A fitted model's guesses for possibly hypothetical materials:

ML-r2SCAN run on ZrTaCu (P4/nmm) finished: ħω_p = 5.00 eV
ML-r²SCAN+rVV10 run on CuCeKTe4 (No. 5) finished: ħω_p = 2.58 eV
ML-r2SCAN run on Nb2Ta4Zn3C3 (Amm2) finished: ħω_p = 2.75 eV
ML-r2SCAN run on Sr4Si2NiAu13 (No. 99) finished: ħω_p = 4.18 eV
ML-r²SCAN+rVV10 run on Y6GeSbAs2Se2 (No. 166) finished: ħω_p = 3.21 eV
ML-r2SCAN run on AuAg5La6 (No. 65) finished: ħω_p = 4.08 eV
ML-r2SCAN run on La3Ni2PtIn3 (P-62m) finished: ħω_p = 3.18 eV
ML-r²SCAN+rVV10 run on In3ZnEu (No. 87) finished: ħω_p = 3.22 eV
ML-r²SCAN, from the Fermi surface run on Ga2Ag5Ca (No. 71) finished: ⟨ωp⟩ = 5.74 eV
ML-r2SCAN run on Co3Fe3ZnB6 (No. 1) finished: ħω_p = 1.77 eV
ML-r2SCAN run on Nb2B (No. 225) finished: ħω_p = 5.55 eV
ML-r2SCAN run on Sn12Au4Ca (No. 204) finished: ħω_p = 3.08 eV
ML-r2SCAN run on AlCa4 (No. 72) finished: ħω_p = 2.55 eV
ML-r²SCAN, from the Fermi surface run on MgAg4Pt2 (No. 139) finished: ⟨ωp⟩ = 6.27 eV
ML-r2SCAN run on Al5Mn6Cr (No. 20) finished: ħω_p = 2.76 eV
ML-r2SCAN run on PdAuZnRh (F-43m) finished: ħω_p = 5.11 eV